These calculated values have been blurred a little, so none is exact

With approximate r2SCAN, we obtain for Pt migration by the interstitial mechanism in Al2O3 in C2/m (θ-phase, charge +2) a migration energy along [0 1 0] of 1.23 eV.
With approximate r2SCAN, we obtain for migration of the He interstitial in nickel a migration barrier in all three dimensions of 0.35 eV.